Machine-learning estimates, not calculations

1. hexagonal Hf(10-10) on top of rhombohedral RbDyS2(10-14): ML-r2SCAN+rVV10 (remark: this method failed a lab check: work of separation) work of separation 1.74 J/m²
2. CrSi2-type NbGe2(10-10) on top of monoclinic Ba3P14(010): ML-r2SCAN+rVV10 (remark: this method failed a lab check: work of separation) work of separation 1.29 J/m²
3. hexagonal LaGa2(0001) on top of rhombohedral Tl2O(0001): ML-r2SCAN+rVV10 (remark: this method failed a lab check: work of separation) work of separation 1.2 J/m²
4. orthorhombic CoB(110) on top of L12 VRh3(100): ML-r2SCAN+rVV10 work of separation 5.41 J/m²
5. face-centered cubic Pd(100) on top of hexagonal LiPd(0001): ML-r2SCAN+rVV10 work of separation 3.42 J/m²
6. cubic TaC(100) on top of orthorhombic Ru4Si3(001): ML-r2SCAN+rVV10 work of separation 3.06 J/m²
7. CuAu-type NbIr(100) on top of cubic ScS(100): ML-r2SCAN+rVV10 work of separation 2.9 J/m²
8. orthorhombic SrHfO3(010) on top of tetragonal BaCu2O2(001): ML-r2SCAN+rVV10 work of separation 2.52 J/m²